calcium selenogallate in Cccm
functional: ML-r2SCAN+rVV10
bulk elastic modulus: 38.9 GPa